Machine-learning estimates, not calculations

ML-predicted r2SCAN+rVV10 predicts that rhombohedral HgIn (10-14) on a SnSe (010) (Cmcm) substrate (remark: this method failed a lab check: work of separation) has a W_sep of 0.6 J m-2.
ML-predicted r2SCAN+rVV10 gives rhombohedral Ti2O3 (01-12) on a monoclinic InGa3N4 (010) [wurtzite (11-20)] substrate (remark: this method failed a lab check: work of separation) a W_sep of 2.67 J m-2.